Machine-learning estimates, not calculations

With estimated r2SCAN+rVV10, we obtain for P-3m1 SrMg2Bi2(10-11) on a Pnma CaH2(011) substrate an ideal work of separation of 1 J/m^2.
Calculations on C2/m TaTe2(20-1) on an Ibam V6Si5(010) substrate with estimated r2SCAN+rVV10 yield an ideal work of separation of 1 J/m^2.
Calculations on Fm-3m LiCl(100) on a Pm-3m K3AuO(100) substrate with estimated r2SCAN+rVV10 yield an ideal work of separation of 0.3 J/m^2.
Calculations on P213 RuSi(110) on a P213 OsSi(110) substrate with estimated r2SCAN+rVV10 yield an ideal work of separation of 5.7 J/m^2.
With estimated r2SCAN+rVV10, we obtain for I4/mmm Ba2ZnN2(101) on P63mc CuI(10-10) an ideal work of separation of 0.4 J/m^2.
With estimated r2SCAN+rVV10, we obtain for Fd-3m YRh2(110) on a Pmmn Cu3Al(100) substrate an ideal work of separation of 3.2 J/m^2.
Calculations on Im-3m W(110) on P6/mmm ZrB2(10-11) with estimated r2SCAN+rVV10 yield an ideal work of separation of 4.8 J/m^2.
Calculations on Pnma SrNbO3(100) on a P-4m2 AlInP2(112) [zincblende (110)] substrate with estimated r2SCAN+rVV10 (remark: this method failed a lab check: work of separation) yield an ideal work of separation of 1.7 J/m^2.
With estimated r2SCAN+rVV10, we obtain for Pm-3n V3Ge(111) on a P63/mmc Tl(10-10) substrate an ideal work of separation of 2.1 J/m^2.
With estimated r2SCAN+rVV10, we obtain for Fm-3m LaTe(100) on P-4m2 InGaSb2(001) [zincblende (100)] (remark: this method failed a lab check: work of separation) an ideal work of separation of 1.3 J/m^2.
With estimated r2SCAN+rVV10, we obtain for I4/mmm In(001) on a R-3m RbHoSe2(10-11) substrate (remark: this method failed a lab check: work of separation) an ideal work of separation of 0.5 J/m^2.
With estimated r2SCAN+rVV10, we obtain for Pm-3m TbZn(110) on P-3m1 Cs2PtC2(11-20) (remark: this method failed a lab check: work of separation) an ideal work of separation of 1.2 J/m^2.
Calculations on Pm-3m TiRe(111) on a Pm-3m TiTc(110) substrate with estimated r2SCAN+rVV10 yield an ideal work of separation of 5 J/m^2.
With estimated r2SCAN+rVV10, we obtain for CuPd(110)/YTaO4(−111) (remark: this method failed a lab check: a work of adhesion's change between two substrates) an ideal work of separation of 1 J/m^2.
With estimated r2SCAN+rVV10, we obtain for I4/mmm Sr3Ti2O7(001) on a Pmc21 AlInN2(010) [wurtzite (10-10)] substrate an ideal work of separation of 1 J/m^2.
Calculations on F-43m LiAlSi(110) on an I-42d ZnSnAs2(101) substrate with estimated r2SCAN+rVV10 yield an ideal work of separation of 1 J/m^2.
With estimated r2SCAN+rVV10, we obtain for Ccce AuSn4(010) on R-3m NaYS2(10-14) (remark: this method failed a lab check: work of separation) an ideal work of separation of 0.6 J/m^2.
With estimated r2SCAN+rVV10, we obtain for I4/mmm In(101) on I-42m Cu2ZnSiTe4(001) (remark: this method failed a lab check: work of separation) an ideal work of separation of 0.7 J/m^2.
With estimated r2SCAN+rVV10, we obtain for I4/mcm W2B(211) on a Fm-3m TbAs(100) substrate an ideal work of separation of 2.6 J/m^2.
Calculations on Co(0001) on MoN(10−10) (δ-MoN structure) with estimated r2SCAN+rVV10 (remark: this method has passed no lab check, and failed one on pairs that react) yield an ideal work of separation of 3.1 J/m^2.
Calculations on I4/mmm Y2BiO2(103) on a P21/m ZrS3(001) substrate with estimated r2SCAN+rVV10 (remark: this method failed a lab check: work of separation) yield an ideal work of separation of 0.6 J/m^2.
Calculations on Fm-3m Li2Se(111) on a Fm-3m SrO(100) substrate with estimated r2SCAN+rVV10 yield an ideal work of separation of 0.9 J/m^2.
Calculations on Pm-3m PrB6(111) on Pm-3m Ti3AlN(100) with estimated r2SCAN+rVV10 yield an ideal work of separation of 2.6 J/m^2.
With estimated r2SCAN+rVV10, we obtain for Fm-3m Cu(100) on a Fm-3m ZrB12(100) substrate an ideal work of separation of 3.5 J/m^2.
Calculations on Pm-3m CoAl(110) on a Pnma ZrPtGe(001) substrate with estimated r2SCAN+rVV10 yield an ideal work of separation of 3.5 J/m^2.
Calculations on CuAu(101) on C(110) (diamond structure) with estimated r2SCAN+rVV10 (remark: this method failed its lab check) yield an ideal work of separation of 2.5 J/m^2.
With estimated r2SCAN+rVV10, we obtain for Pa-3 PtP2(100) on a P4/nmm PrOI(001) substrate an ideal work of separation of 0.4 J/m^2.
Calculations on Au(111) on C(110) (diamond structure) with estimated r2SCAN+rVV10 (remark: this method failed its lab check) yield an ideal work of separation of 2 J/m^2.
With estimated r2SCAN+rVV10, we obtain for Pnnm Zr2Se(010) on a P-3m1 MgI2(0001) substrate (remark: this method failed a lab check: work of separation) an ideal work of separation of 0.4 J/m^2.
With estimated r2SCAN+rVV10, we obtain for Fm-3m LaBi(100) on Pm-3m SrMg(100) an ideal work of separation of 1 J/m^2.
Calculations on C2/m NbAs2(10-1) on a P63/mmc AuSn(10-11) substrate with estimated r2SCAN+rVV10 yield an ideal work of separation of 1.3 J/m^2.
Calculations on P6/mmm YCu5(10-10) on a P-6m2 WN(10-10) substrate with estimated r2SCAN+rVV10 yield an ideal work of separation of 2.7 J/m^2.